Task: estimate the ML-r2SCAN result for W2B in contact with Ge(100).
Answer: interface energy per unit area 1.97 J/m^2